Estimated by a model fitted to DFT

At the surrogate hybrid DFT (HSE06) level, the H interstitial neighboring a Ti-for-Hf substitution in m-HfO2 shows a binding energy (positive if they attract) (between neutral defects) of 2.28 eV.